Surrogate-model predictions

{"compound": "cubic V₃Sb(110) on a tetragonal AlInP₂(100) [zincblende (110)] substrate", "method": "ML-r2SCAN+rVV10", "remark": "this method failed a lab check: work of separation", "work of separation W_sep [J/m^2]": 3.7}
{"compound": "α-Al(100) on a trigonal HfTe₂(0001) substrate", "method": "ML-r2SCAN+rVV10", "work of separation W_sep [J/m^2]": 0.4}
{"compound": "cubic TiRu(111) on an α-W(110) substrate", "method": "ML-r2SCAN+rVV10", "work of separation W_sep [J/m^2]": 5}
{"compound": "bcc K(110) on a cubic HoTl(111) substrate", "method": "ML-r2SCAN+rVV10", "work of separation W_sep [J/m^2]": 0.9}
{"compound": "cubic LaN(100) on a tetragonal AlInP₂(112) [zincblende (110)] substrate", "method": "ML-r2SCAN+rVV10", "work of separation W_sep [J/m^2]": 0.7}
{"compound": "NiAl(110) on GeO2(0001) (quartz structure)", "method": "ML-r2SCAN+rVV10", "remark": "this method failed a lab check: a work of adhesion's change between two substrates", "work of separation W_sep [J/m^2]": 0.5}
{"compound": "cubic HfN(100) on a hexagonal Re(101̄1) substrate", "method": "ML-r2SCAN+rVV10", "work of separation W_sep [J/m^2]": 3.5}
{"compound": "C2/m Pt3Si(11-1) on Pm-3m TaIr3(111)", "method": "ML-r2SCAN+rVV10", "work of separation W_sep [J/m^2]": 4.8}
{"compound": "B2 YAg(111) on a trigonal HfTe₂(0001) substrate", "method": "ML-r2SCAN+rVV10", "work of separation W_sep [J/m^2]": 1.4}
{"compound": "fcc Cu(111) on a cubic LaMg(100) substrate", "method": "ML-r2SCAN+rVV10", "work of separation W_sep [J/m^2]": 2.5}
{"compound": "Pnma PbBi2S4(001) on F-43m CdS(110)", "method": "ML-r2SCAN+rVV10", "work of separation W_sep [J/m^2]": 0.5}
{"compound": "hexagonal Ru(101̄1) on a tetragonal WSi₂(001) substrate", "method": "ML-r2SCAN+rVV10", "work of separation W_sep [J/m^2]": 5.2}
{"compound": "hexagonal NbAu₂(112̄0) on a hexagonal Hf₅Si₃(101̄0) substrate", "method": "ML-r2SCAN+rVV10", "work of separation W_sep [J/m^2]": 4.5}
{"compound": "tetragonal MoO₂(100) on a rhombohedral KLaTe₂(0001) substrate", "method": "ML-r2SCAN+rVV10", "remark": "this method failed a lab check: work of separation", "work of separation W_sep [J/m^2]": 0.4}
{"compound": "tetragonal Zr₅Te₄(110) on a tetragonal TiGa₃(001) substrate", "method": "ML-r2SCAN+rVV10", "work of separation W_sep [J/m^2]": 1.8}
{"compound": "P63/mmc Zn(0001) on P-421m BaS3(001)", "method": "ML-r2SCAN+rVV10", "remark": "this method failed a lab check: work of separation", "work of separation W_sep [J/m^2]": 0.6}
{"compound": "tetragonal Ba₄Sb₂O(001) on an orthorhombic ScAlO₃(100) substrate", "method": "ML-r2SCAN+rVV10", "work of separation W_sep [J/m^2]": 0.7}
{"compound": "W(110) on CoSi(001) (FeSi structure)", "method": "ML-r2SCAN+rVV10", "remark": "this method has passed no lab check, and failed one on pairs that react", "work of separation W_sep [J/m^2]": 4.8}
{"compound": "Fd-3m LaRh2(100) on I4/mmm In(101)", "method": "ML-r2SCAN+rVV10", "work of separation W_sep [J/m^2]": 2.7}
{"compound": "hexagonal Sr₃GaN₃(0001) on a cubic Li₂Se(111) substrate", "method": "ML-r2SCAN+rVV10", "work of separation W_sep [J/m^2]": 1.2}
{"compound": "C2/m Nb6C5(021) on P63/mmc Ru(0001)", "method": "ML-r2SCAN+rVV10", "work of separation W_sep [J/m^2]": 3.9}
{"compound": "Sn-terminated orthorhombic perovskite-structured SrSnO₃(010) with a Pd(111) overlayer", "method": "ML-r2SCAN+rVV10", "remark": "this method failed a lab check: a work of adhesion's change between two substrates", "work of separation W_sep [J/m^2]": 1.8}
{"compound": "cubic TaIr₃(111) on a monoclinic Pd₇Se₂(100) substrate", "method": "ML-r2SCAN+rVV10", "work of separation W_sep [J/m^2]": 3.7}
{"compound": "MnP-structured PtSi(011) with a Cu(001) overlayer", "method": "ML-r2SCAN+rVV10", "remark": "this method has passed no lab check, and failed one on pairs that react", "work of separation W_sep [J/m^2]": 2.9}
{"compound": "orthorhombic VB(010) on a hexagonal BeO(112̄0) substrate", "method": "ML-r2SCAN+rVV10", "remark": "this method failed a lab check: work of separation", "work of separation W_sep [J/m^2]": 1.2}
{"compound": "orthorhombic CuTe(001) on a cubic C(100) substrate", "method": "ML-r2SCAN+rVV10", "remark": "this method failed a lab check: work of separation", "work of separation W_sep [J/m^2]": 0.5}
{"compound": "tetragonal Ti₅Se₄(110) on a cubic CaSe(100) substrate", "method": "ML-r2SCAN+rVV10", "remark": "this method failed a lab check: work of separation", "work of separation W_sep [J/m^2]": 0.5}
{"compound": "orthorhombic Cu₂SnTe₃(010) on a tetragonal Ba₂ZrO₄(110) substrate", "method": "ML-r2SCAN+rVV10", "remark": "this method failed a lab check: work of separation", "work of separation W_sep [J/m^2]": 0.6}
{"compound": "SnO2-terminated cubic perovskite-structured BaSnO₃(001) with a Zn(0001) overlayer", "method": "ML-r2SCAN+rVV10", "remark": "this method failed a lab check: a work of adhesion's change between two substrates", "work of separation W_sep [J/m^2]": 1.1}
{"compound": "Si-terminated caesium chloride-structured RuSi(111) with a Sn(100) overlayer", "method": "ML-r2SCAN+rVV10", "remark": "this method has passed no lab check, and failed one on pairs that react", "work of separation W_sep [J/m^2]": 1.6}
{"compound": "P-31m Ta2N(0001) on Im-3m Cs(110)", "method": "ML-r2SCAN+rVV10", "work of separation W_sep [J/m^2]": 1.5}
{"compound": "cubic perovskite-structured SrVO₃(110) with a Ca(001) overlayer", "method": "ML-r2SCAN+rVV10", "remark": "this method has passed no lab check, and failed one on pairs that react", "work of separation W_sep [J/m^2]": 1.8}